# Approximate values from a learned model for possibly hypothetical materials (not calculations)

Rb3BAsP [P-1]
functional: ML-r²SCAN
E_form: -0.51 eV/atom

Ca2Sc4GaNi17Rh3 [Cmmm]
functional: ML-r²SCAN
plasma frequency: 2.76 eV